Rough figures, taken from calculations and perturbed at random.

For the migration energy (Em) for three-dimensional transport of vacancy-assisted diffusion of substitutional zirconium on aluminum sites in AlAs (q = -2), approximate HSE yields 1.73 eV.
Based on approximate r2SCAN+rVV10 with HSE06 band edges, the n-type barrier height for P63/mmc Mg(10-11) on Ia-3 La2O3(110) (remark: this method failed a lab check: a barrier's change between two metals on one substrate) is estimated at about 1.04 eV.
With the approximate r²SCAN functional, the upper bound on the migration barrier in the (1 -1 0) plane for Sr migration by the vacancy mechanism in GeO2 (P42/mnm, rutile, on Ge's site, paired with a vacancy of Ge, charge -6) (remark: The guest and the vacancy have formal charges of one sign, so they may repel, and be kept together only by the definition) works out to about 3.53 eV.
With approximate r²SCAN, the substitutional impurity energy in the bulk of the silicon, referenced to the principal interfacial site for indium occupying Ge or Si lattice sites at the interface of Si0.5Ge0.5 on (001)-oriented silicon (sheet concentration of 1.69×10¹⁴ atoms/cm²) (remark: the alloy is an ordered stand-in) is 0.2 eV.
For a system consisting of a chlorine-for-tellurium substitution neighboring a chlorine-for-tellurium substitution in TeZn, the approximate r²SCAN lowest energy found relative to the nearest-neighbour configuration for defects 6.11 Å apart in charge state +2 is -0.30 eV.
